Output of a DFT surrogate for known or invented materials

## orthorhombic Cu3WO5 [Pmma], (W_Cu + Cu_W) defect complex, charge: 0
ML-r²SCAN+U results
site-exchange energy for two neighboring atoms: 3.47 eV

## amorphous Si0.76Al0.16Ti0.08O1.1N0.54
an ML model of a learned potential results
mass density (ρ): 2.67 g/cc